Estimated by a model fitted to DFT

Compound, Space group, Case, Method, Remark, Result
monoclinic HfO2, P21/c, Be at a Hf site paired with a La_Hf substitution, ML-predicted HSE06, shallow levels aren't counted, E_C − ε(+2/+1) 5.53 eV
β-Ga2O3, -, single Mo atom replacing Ga immediately neighbouring an empty O lattice site, ML-predicted HSE06, shallow levels aren't counted, +1/0 thermodynamic level below the CBM 1.14 eV
alpha-Al2O3, R-3c, vacancy on the Al site next to the Al vacancy, surrogate HSE06, shallow levels aren't counted, transition level below conduction band (+1/0) 7.19 eV